# Output of a DFT surrogate for real and hypothetical materials

With ML-r2SCAN, we obtain for a single Zn ↔ Sc site swap in Sc2Zn (space group P6_3/mmc, no. 194) (charge: 0) a site-exchange energy for two neighboring atoms of 1.70 eV.
With ML-r2SCAN+rVV10, we obtain for Rh(001) on a HfC(001) (rock salt structure) substrate (remark: this method failed a lab check) a separation work of 3.80 J m-2.
With ML-r2SCAN+rVV10, we obtain for Cs2KNbTe4 (space group P1) a me* of 1.36 m_e.
With ML-r2SCAN+rVV10, we obtain for Y10PuBi3Te4 (space group C2/m) a ħω_p of 1.58 eV.
With ML-r2SCAN, we obtain for Ti2GeSi (space group P2_1/m, no. 11) an αV/3 at 300 K of 9.1 10⁻⁶/K.
With ML-r2SCAN, we obtain for Li2MnYS4 (space group P2/m) an E_form of -1.60 eV/atom.
Calculations on Ti6V8C5N4 (space group I41/amd) with ML-r2SCAN yield a bulk modulus B0 of 254 GPa.
With ML-r2SCAN+rVV10 with HSE06 band edges, we obtain for the v_{Si} defect in Ag2SiTeSe2 (space group Cmc2_1, no. 36) (remark: further charges may be stable) a (0/−) CTL above the VBM of 0.63 eV.